Estimates, from a fitted model

Table. ML-estimated elastic stiffness constant C12 [gigapascals].
Zn₁₃Eu₂Na | 34.3
Hf₃.₅₁Ge₀.₄₉ | 78
Pb₃MnNb₂O₉ | 77
Fe₈Nb₈Mn₃Si₁₇ | 115
Pd₀.₉₄Hf₀.₀₆ | 154
AgAsBr6Cs2 | 18.3
Nb₁₇Ge₃₁ | 73
CoBr3 | 10.8
CsMg₀.₅₆Cd₀.₄₄F₃ | 37.2
HoCo2O2Si | 108
MgN₂ | 57
Sb₃.₉Te₃.₁Mo₃ | 61
IrB₂ | 197
RuGeO₄ | 98
Ir₂Ni₂TbC | 163
Pt₂NiI₁₀ | 14.3
Pt0.4Rh0.6 (Fm-3m) | 207
ZnSr₃Sb₂O₉ | 95
Nb0.85Hf0.15CrTlC | 92
Sm2Ga3Pt2 | 75
Rb₀.₀₂Cs₀.₉₈Cl | 9.1
Mo₂.₄₆Pt₁.₅₄ | 209
EuF | 32.1
K₂SCl₆ | 12.1
FeAlAu2 | 129
PtAg₆Zn₈ | 85
AgH | 61
HgBrF | 38.3
ZrC₂ | 122
CuGaMn₂ | 94
Bi₃SrP | 29.0
BiSn₆VTi₃O₁₆ | 61